Estimated by a model fitted to DFT

Crystal, Theory, Remark, Work per unit area to separate the interface into two free surfaces [J/m²]
cubic cesium hexachlorostannate (110)/cubic lead sulfide (111) interface, estimated r2SCAN+rVV10, -, 0.15
hexagonal cadmium(0001)/trigonal CaMg2Sb2(0001) interface, estimated r2SCAN+rVV10, this method failed a lab check: work of separation, 0.73
cubic potassium zinc fluoride (110)/monoclinic tricalcium tungstate (010) interface, estimated r2SCAN+rVV10, -, 1.87
tetragonal NiSi3P4(100)/orthorhombic strontium carbonate (101) interface, estimated r2SCAN+rVV10, -, 0.6
orthorhombic tungsten ditelluride (001)/orthorhombic zinc germanium nitride (100) interface, estimated r2SCAN+rVV10, this method failed a lab check: work of separation, 0.46
orthorhombic AgCd2GaS4(100)/cubic strontium sulfide (100) interface, estimated r2SCAN+rVV10, -, 0.5
Cmce CoGe2(110) on P63/mmc Tm(10-10), estimated r2SCAN+rVV10, -, 3.6
tetragonal zinc tin phosphide (101)/tetragonal strontium molybdate (101) interface, estimated r2SCAN+rVV10, -, 0.53
P4/mmm Ba2Nb5O9(001) on R-3m KNdS2(0001), estimated r2SCAN+rVV10, this method failed a lab check: work of separation, 0.58
Pm-3m YAg(110) on Cmc21 Al4CO4(110), estimated r2SCAN+rVV10, this method failed a lab check: work of separation, 1.64
cubic cobalt(111)/orthorhombic silver copper sulfide (110) interface, estimated r2SCAN+rVV10, this method failed a lab check: work of separation, 2.04
Fddd TiGe2(010) on I4/mcm CuAl2(110), estimated r2SCAN+rVV10, -, 2.2
R-3m AgScO2(01-12) on Pnma BaCl2(100), estimated r2SCAN+rVV10, -, 0.46
orthorhombic Sr2Sn(001)/monoclinic alumina(100) interface, estimated r2SCAN+rVV10, -, 0.57
cubic SrMg(100)/orthorhombic FeAl3Si2(001) interface, estimated r2SCAN+rVV10, -, 2.56
cubic cobalt(100)/hexagonal YCo5(0001) interface, estimated r2SCAN+rVV10, -, 4.21